## Sr₃Np₂Tc₃TeO₁₁ (P2₁/c, no. 14)
ML-HSE06 results
predicted band gap: 1.1 eV

## ScRh₂Si (Pnma, no. 62)
ML-r2SCAN results
plasma frequency: 2.7 eV

## In₀.₉₃₇₅Al₀.₀₆₂₅As₀.₅₆₂₅P₀.₄₃₇₅/In₀.₈₇₅Al₀.₁₂₅As heterojunction grown on InP(001)
ML-HSE06 + SOC results
remark: this method failed a lab check
electron barrier from the first layer into the second: -0.1 eV

## La₆IrRh₂O₁₈ (P-1, no. 2)
ML-r2SCAN results
mean electron effective mass: 14 m_e

## glassy Sc₀.₆₄Mg₀.₂₁Y₀.₁Si₀.₀₅O₁.₄₂
ML-HSE06 results
remark: a learned potential made the glass
predicted gap with tail states: 5.0 eV

## crystalline Ta3ZrC4 on amorphous HfO2 with 7 O/nm² between them
ML-r2SCAN results
remark: a learned potential made the glass; this method failed a lab check
effective work function: 3.8 eV

## Rb₂KCrF₆ (P-1, no. 2), at T = 300 K
ML-r²SCAN+U results
isotopically pure lattice thermal conductivity: 0.9 W/(m K)

## glassy Ti₀.₆₅Ge₀.₃₅O₂
ML-r²SCAN+rVV10 results
remark: a learned potential made the glass
Young's modulus: 91 GPa

## KNbO₃/Ba₀.₅Sr₀.₅TiO₃ heterojunction grown on CaHfO₃(001)
an ML model of a dielectric-dependent hybrid + SOC results
remark: this method failed a lab check
hole barrier from the first layer into the second: -0.2 eV

## technetium in nickel at 600 K
ML-r2SCAN results
free energy of segregation to grain boundaries: -0.2 eV

## NaOsOCl₄ (C2/m, no. 12), (100) surface
ML-r2SCAN results
ionization energy: 6.7 eV

## 1L-MoSi₂N₄ on an Al (111) electrode
ML-r²SCAN+rVV10 with HSE06 band edges results
remark: this method failed a lab check
electron barrier: 0.2 eV

## Pd (001) bonded to TiO2-terminated cubic perovskite-structured SrTiO₃ (001)
ML-r²SCAN+rVV10 results
remark: this method failed a lab check
work of separation: 1.5 J/m²

## Mg₂Zn₂Cd₂Se₃S₃ (Cc, no. 9)
ML-r²SCANh results
static dielectric constant: 8

## Be4Te3Se (P-4m2), Pt on Be's site
an ML model of the study of a defect (r²SCAN, against HSE06's band edges) results
remark: further charges may be stable
defect's formation energy in mid-gap, under the growth that favours it: 2.0 eV

## Mg₂Pt₃Sn (P6₃/mmc, no. 194), (0001) surface
ML-r2SCAN results
surface energy: 1.2 J/m2

## glassy Hf₀.₇₃Ta₀.₁₁Zr₀.₁₁La₀.₀₅O₂.₀₃
ML-r2SCAN results
remark: a learned potential made the glass
static dielectric constant: 20

## glassy LaSiScOxNy (La:Si:Sc = 61:32:7, O:N = 85:15)
an ML model of a learned potential results
density: 5.2 g/cm³

## Si₃Ge (112) [P-4m2] [diamond structure (110)]/Ba₂MgWO₆ (100) [Fm-3m] interface
ML-r²SCAN+rVV10 results
remark: this method failed a lab check
work of separation: 1.4 J/m²

## AlP (110) [F-43m]/BaMoO₄ (001) [I4₁/a] interface
ML-r²SCAN+rVV10 results
remark: this method failed a lab check
work of separation: 1.0 J/m²

## Cs₂CaZnTeO₆ (P3m1, no. 156)
ML-r²SCAN+rVV10 results
hole mass: 5 m_e

## Rh (Fm-3m), dilute Pd solute
ML-r2SCAN results
heat of solution from its element: 0.3 eV

## CuVO₃ (Cm, no. 8), Cu_V
ML-r²SCAN with HSE06 band edges results
remark: further charges may be stable
transition level above valence band (+1/0): 0.5 eV

## K (110) bonded to rock salt-structured NbN (001)
ML-r²SCAN+rVV10 results
remark: this method failed a lab check
work of separation: 0.5 J/m²

## FePtNi₂ (Cmcm, no. 63)
ML-r2SCAN results
plasma frequency: 5.6 eV

## LaAl2Cu3Rh2 (Cmc21)
ML-r2SCAN results
bulk modulus: 125 GPa

## β-In0.25Ga1.75O3/β-AlIn0.5Ga0.5O3 on β-Al0.75In0.25GaO3(−201)
an ML model of a dielectric-dependent hybrid + SOC results
remark: this method failed a lab check
electron barrier from the first layer into the second: 0.3 eV

## non-crystalline Co₀.₄₄Fe₀.₃₆Nb₀.₂
ML-r2SCAN results
remark: a learned potential made the glass
formation energy: 0.1 eV/atom

## Ba₃(BO₃)P (P6₃/mmc, no. 194), K_Ba, defect formation energy minimized over growth conditions
ML-r²SCAN with HSE06 band edges results
remark: further charges may be stable
formation energy with Fermi level in mid gap: -0.2 eV

## CuZn(110) on Ni2Si(210) (Co2Si structure)
ML-r²SCAN+rVV10 results
remark: this method failed a lab check
work of separation: 3.2 J/m²

## MnSiO3 (R3c)
ML-r2SCAN results
predicted band gap: 3.0 eV

## BeSiN₂ (010) [Pna2₁]/MgSb₂O₆ (100) [P4₂/mnm] junction
ML-r²SCAN+rVV10 with HSE06 band edges results
valence offset (film less substrate): 1.1 eV